BaHfN2 (001)/CuGaS2 (110) was studied in ML-r2SCAN+rVV10, where its shortest interfacial contact distance equals 2.39 Å. Within ML-r2SCAN, Ag5Mg6Pd (Immm) (remark: probably metallic, and in good metals electrons carry most of the heat) is found to have a minimum lattice thermal conductivity of 0.731 W/mK. TiN (100)/P (010) was studied in ML-r2SCAN+rVV10, where its interface dipole equals -1.65 eV. NPt5Y6 (Immm) was studied in ML-r2SCAN, where its CIELAB lightness equals 72.8. GdKNiO3 (Cmcm) was studied in ML-r2SCAN+U, where its hole effective mass along c equals 3.9 m_0. P3Si (R-3m) was studied in ML-r2SCAN, where its Young's modulus (Y) equals 99 GPa. Within ML-r2SCAN, BCo5Ni4 (P4/m) is found to have a highest plasma frequency ωp in any direction of 4.33 eV. Within ML-r2SCAN+rVV10, Ge2S6Si (C2/c) is found to have a Debye-averaged speed of sound of 2.75 km/s. Within ML-r2SCAN, In6O9PtSi2 (Fm-3m) (at 300 K) is found to have a phonon thermal diffusivity Dph of 1.09 mm²/s. Mg3GeRh4 (Pmmm) was studied in ML-r2SCAN, where its D_calc equals 8.10 g/cc. BiCa2O6Sn (R3) was studied in ML-r2SCAN, where its crystal binding energy relative to isolated atoms equals 4.90 eV atom⁻¹. Within ML-HSE06+SOC, an InP/AlSb0.5625P0.4375 heterostructure, coherently strained to (001)-oriented GaAs is found to have a predicted band gap Eg of InP of 1.41 eV. Within ML-r2SCAN+U, LiNp3O12Rb4 (Fm-3m) is found to have a volume of 15.8 Å^3/atom. Within ML-r2SCAN, Ir3La4Ni3PdZn (R-3m) is found to have an intensity reflection coefficient at 650 nm of 57.9 %. Within ML-r2SCAN, CaPd(BO3)2 (R-3) (at 300 K) is found to have a heat-capacity-weighted anharmonic linewidth (% of frequency) of 0.96. Ga2Ti3 (C2/m) was studied in ML-r2SCAN, where its ε2^inter(5 eV) equals 9.6. Within ML-r2SCAN+rVV10, PaPb2S6Tl3 (C2/m) is found to have a hole DOS mass mdh of 1.97 m_0. F2H12OP4Se15 (P-1) was studied in ML-r2SCAN+rVV10 shifted to the HSE06 gap, where its Abbe number (νd) equals 9.6. Within ML-r2SCAN, Rb2BeSnCl6 (R3m) is found to have a r2SCAN-calculated gap in the absence of spin-orbit effects of 3.81 eV. Within ML-r2SCAN, Ru2ZrGa (P4/mmm) is found to have an intensity reflection coefficient at 633 nm of 45.2 %. glassy SiO2-Nb2O5-ZrO2 (14.9 mol% Nb2O5 and 10.3 mol% ZrO2, balance SiO2) was studied in ML-r2SCAN+rVV10 (remark: a learned potential made the glass), where its cation coordination number (mean) equals 4.43. Li3MnN4 (R3m) was studied in ML-r2SCAN, where its largest atomic magnetic moment equals 1.27 Bohr magnetons. Within ML-r2SCAN, cobalt(IV) oxide (CoO2) (P6_3/mmc) is found to have a r2SCAN-calculated gap in the absence of spin-orbit effects of 0.83 eV. Within ML-r2SCAN+rVV10, BrPbS4Tc (C2/m) is found to have a hole effective mass along c of 1.33 m_0. Y2ScRh3 (Cmmm) was studied in ML-r2SCAN, where its imaginary part of the dielectric constant at a wavelength of 633 nm equals 10.2. ScTiCu2As3 (R3m) was studied in ML-r2SCAN, where its intensity reflection coefficient at 450 nm equals 46.4 %. CaSb2SiTe6 (P-1) was studied in ML-r2SCAN+rVV10, where its predicted Eg^dir equals 0.96 eV. Within ML-r2SCAN, HoCr6Sn6 (Cmmm) is found to have a Debye-averaged speed of sound of 2.99 km/s. Rb3La3ZrS8 (R-3m) was studied in ML-r2SCAN+rVV10 shifted to the HSE06 gap, where its absorption coefficient at 589 nm from direct transitions equals 0.0 per μm. Within ML-r2SCAN+rVV10, La2Mo3Te18Zr (P-1) (at 300 K) is found to have a phonon thermal diffusivity Dph of 0.65 mm²/s. RbHTe (Amm2) was studied in ML-HSE06, where its predicted Eg^dir equals 1.54 eV. AgAuFe2 (P4/mmm) was studied in ML-r2SCAN, where its CIELAB lightness equals 81.4.